Learned estimates of DFT results for possibly hypothetical materials (not calculations):

Task: estimate the ML-r²SCAN result for Ba in Ir at 550 K.
Answer: Gibbs energy of GB segregation -2.68 eV

Task: estimate the ML-r²SCAN result for neutral V_O in Sr₃Fe₄O₉ [P-1] (in the oxygen-rich limit).
Answer: ΔEf 3.69 eV

Task: estimate the ML-r2SCAN with HSE06's shift result for melt-quenched amorphous Zr–W–Hf–Ta–O (15.4 at.% Zr, 10.4 at.% W, 2.7 at.% Hf, 1.2 at.% Ta and 70.3 at.% O) (remark: a learned potential made the glass; this method failed a lab check).
Answer: predicted Tauc band gap 4.21 eV

Q: What does ML-HSE give for PaOBrCl₂ [C2/m]?
A: The predicted bandgap is 3.32 eV.

Task: estimate the ML-r²SCAN result for SrNi₂Zn₂ [C2/m].
Answer: predicted bandgap 0.00 eV

Q: What does ML-r2SCAN+rVV10 with HSE06 band edges give for the ML h-BN/VN(100) interface (remark: this method failed a lab check)?
A: The Schottky barrier height for electrons is 2.41 eV.

Q: What does ML-r2SCAN+rVV10 give for Bi(0001)/Sr-terminated SrZrO₃(101) (remark: this method failed a lab check)?
A: The ideal work of separation (W_sep) is 0.37 J m⁻².

Q: What does an ML model of the study of a defect (r2SCAN, against HSE06's band edges) give for interstitial Fe in BiAlO3 [R3c] (remark: further charges may be stable)?
A: The energy of formation of the defect with the Fermi energy at the gap centre, in the growth limit that favours it is 3.09 eV.

Task: estimate the ML-HSE06 + SOC result for InₓGa₁₋ₓAs (x = 0.8125)/InAs on InAs₀.₆₂₅P₀.₃₇₅(110) (remark: this method failed a lab check).
Answer: valence band offset (first layer relative to the second layer) -0.06 eV

Q: What does ML-r2SCAN+rVV10 give for Bi₄V₄O₄S₅(001) surface [P4/mmm]?
A: The work function Φ is 4.53 eV.

Task: estimate the ML-r2SCAN+rVV10 with HSE06 band edges result for R-3m Sb2Te3(0001) on P42/mnm CoF2(100), fit 2.
Answer: valence band offset (film relative to the substrate) 3.03 eV

Task: estimate the ML-r2SCAN+U on a learned potential's paths result for oxygen vacancy diffusion in Zn₇NiO₈ [P4/mmm] (ion charge: -2, path: the easiest).
Answer: E_mig 1.61 eV

Q: What does ML-PBE0 give for Si₂B₃O₇N [R32]?
A: The static relative permittivity is 3.70.

Task: estimate the ML-r²SCAN result for a-ZrO₂ with a crystalline Zr₃WC₄ metal gate (remark: a learned potential made the glass; this method failed a lab check).
Answer: eWF 3.96 eV

Task: estimate the ML-r2SCAN+rVV10 with HSE06 band edges result for P on Sr's site in Sr3Y2P4 [P321] (in the growth that favours it most) (remark: further charges may be stable).
Answer: formation energy with the Fermi level at midgap 2.39 eV

Q: What does ML-r2SCAN with HSE06 band edges give for a NbPt₂ contact to H-terminated diamond(110) (remark: this method failed a lab check)?
A: The Schottky barrier height for electrons is 4.91 eV.